# Estimates from a network trained on simulations for materials that may not exist

With an ML model of the study of adsorption in HSE06+D4 (starting from r²SCAN's structures), we obtain for a Mo(100) slab (Pm-3n, #223) an adsorption energy of F by HSE06+D4 of -1.96 eV.
Calculations on the interface of β-AlGaO3 with β-Ga0.5Al1.5O3, coherently strained to (010)-oriented β-Al1.5In0.5O3 with an ML model of a dielectric-dependent hybrid+SOC (remark: this method failed a lab check) yield a hole barrier from the first layer into the second of 0.14 eV.